amorphous Hf57Al39Nb4 oxide was studied in ML-r²SCAN with HSE06's shift (remark: a learned potential made the glass; this method failed a lab check), where its predicted optical band gap Eg from the Tauc plot equals 4.74 eV.

Np7CrCo7F45 [R32, no. 155] was studied in ML-DFT-HSE06, where its predicted E_gap equals 2.59 eV.